Output of a DFT surrogate for known or invented materials:

Crystal  Space group  System  Method  Remark  Result
AsO6V3  P-1, #2  -  ML-HSE06+D3  -  estimated bandgap energy 1.6 eV
Mg2PN3(100)/Ca4As2O(001) interface  -  -  ML-r²SCAN+rVV10 with HSE06 band edges  -  VBO (Mg2PN3 − Ca4As2O) -1.4 eV
TcMoF10  Pbcm  -  ML-r²SCAN+U  -  estimated bandgap energy 1.9 eV
Fe2Ge5Mn2V5  P4/mmm, #123  -  ML-r2SCAN  -  ħω_p 2.3 eV
AlP(001) with a Ni2Ge overlayer  -  -  ML-r2SCAN  -  interface energy 1.0 J/m2
Nb3Ni on amorphous SiO2  -  -  ML-r2SCAN  a learned potential made the glass  unrelaxed work of adhesion 1.9 J/m2
F6Sr2Zn  Cmce, #64  -  ML-r2SCAN  -  formation enthalpy -3.6 eV atom⁻¹
La0.5Y0.5Al0.25In0.75O3/K0.5Ag0.5Ta0.5Sb0.5O3 heterojunction (substrate: NdGaO3(001))  -  -  an ML model of a dielectric-dependent hybrid+SOC  this method failed a lab check  CBO (K0.5Ag0.5Ta0.5Sb0.5O3 − La0.5Y0.5Al0.25In0.75O3) -0.8 eV
O4SnSr3  Pbcm, #57  Sn on the O site (Sn_O), defect formation energy minimized over growth conditions  ML-r²SCAN with HSE06 band edges  further charges may be stable  defect formation energy at mid-gap 4.1 eV
a-Ti0.9Ta0.1O2.05 deposited on 1L-MoSe2  -  -  ML-r²SCAN with hybrid band edges  a learned potential made the glass; this method failed a lab check  CBO (barrier for electrons) 0.0 eV
LiMg2SSbTe3Tl2  P-1, #2  -  ML-r2SCAN  -  shear modulus 11 GPa
ZrSi2(021) covered by Ba3As14(011)  -  -  ML-r²SCAN+rVV10  this method failed a lab check  work of interfacial separation 0.9 J/m2
MgO3Ti  Pca2_1, #29  temperature: 300  ML-r2SCAN  -  r2SCAN-BTE orientationally averaged lattice thermal conductivity at 300 K in the isotopically pure limit 7 W/m-K
Ta(110) on MgWO4(−111) (wolframite structure)  -  -  ML-r²SCAN+rVV10  this method failed a lab check  work of separation (WoS) 2.2 J/m2
Sn(100)/ReO3(110)  -  -  ML-r²SCAN+rVV10  this method failed a lab check  work of separation (WoS) 0.6 J/m2
Ru(0001)/MoO3(100)  -  -  ML-r²SCAN+rVV10 with HSE06 band edges  -  φ_Bn 0.4 eV
Hf4PdPt  P4/mmm, #123  -  ML-r2SCAN  -  bulk modulus K 153 GPa
FeMnPo2  Pccm, #49  -  ML-r²SCAN+rVV10  -  estimated bandgap energy 0.4 eV
Ca2O4Sn  Pbam, #55  -  ML-r²SCANh  -  electronic part of the relative permittivity (ε_el) 3.5
orthorhombic SrZrO3(010) contacted by Ni3B(011)  -  -  ML-r²SCAN+rVV10 with HSE06 band edges  this method failed a lab check  φ_Bn 2.2 eV
CoK2Se4Tb  Cmm2, #35  U-on-Tb substitution (U_Tb)  ML-HSE06  further charges may be stable; 4f levels left out  transition level ε(0/+) measured from the VBM 0.4 eV
C13Ti3W10  P-3, #147  -  ML-r2SCAN  -  estimated bandgap energy 0.0 eV
Ge2Lu3MnSi2Zr3  I-4m2, #119  -  ML-r2SCAN  -  ħω_p 1.9 eV
Si16.2Al13.6La7O63.2 glass  -  -  ML-r²SCAN with HSE06's shift  a learned potential made the glass; this method failed a lab check  estimated optical band gap (Tauc) 6.6 eV